Estimates, from a fitted model

For each compound: ML-estimated room-temperature thermal conductivity [W m⁻¹ K⁻¹]; ML-estimated heat of formation [eV/atom]; ML-estimated modulus of rigidity [GPa]; ML-estimated bulk modulus [GPa]; ML-estimated melting point T_m [kelvins]
Cd0.88Be0.12Se 2.47 -0.72 17 56 1365
Nb$_{4}$SiS$_{4}$ 3.45 -1.10 64 121 1855
KLu$_{0.85}$Y$_{0.15}$W$_{2}$O$_{8}$ 2.95 -2.70 38 111 1547
Rb$_{2}$Re$_{3}$O$_{6}$ (rubidium rhenium oxide) 3.82 -1.63 53 102 1559
intermetallic Ga$_{2}$Zn 73 -0.06 33 65 488
Sc$_{0.04}$Al$_{0.96}$N (scandium aluminum nitride) 27.1 -1.65 120 199 2561
intermetallic VCd$_{2}$ 15.0 0.10 36 80 1149
Lu$_{4}$TeSe$_{10}$O$_{28}$ 1.29 -1.67 22 36.8 960
Ca2DyNbO6 2.18 -3.42 77 144 2514
CsSn$_{1.74}$S$_{4}$Co$_{0.26}$ 0.69 -0.79 14 26.2 1014
KFe$_{7}$Se$_{11}$ (potassium iron selenide) 1.81 -0.46 15 30.5 1049
Al2Sn2S5 1.22 -0.92 19 30.4 1063
Ba$_{0.1}$Ca$_{0.9}$SnO$_{3}$ (barium calcium tin oxide) 3.58 -2.62 90 166 2178
Al$_{0.02}$In$_{0.98}$GaCuS$_{3.5}$ 2.16 -0.75 27 60 1277
Li$_{3}$H$_{6}$C$_{2}$PO$_{8}$ 1.11 -1.58 15 27.6 620
SbSe 1.03 -0.23 18 39.8 886
cubic NbGeSn (F$\bar{4}$3m, #216) 9.1 -0.29 74 120 1479
SmAl₄Sb₁₂ (samarium aluminum antimonide) 5.3 -0.30 28 51 971
Na$_{2}$BiF$_{5}$ (sodium bismuth fluoride) 1.15 -2.66 22 39.5 892
K3BSe3 1.01 -1.07 7.0 14.6 805
La3C2Cl3 7.3 -1.74 23 49.5 1404
Na3Yb3Y8O18 2.81 -3.59 64 123 2287
Pt0.05Ag0.95 273 0.00 34 112 1224
Ca0.9Fe0.1CO3 2.98 -2.41 37 83 1279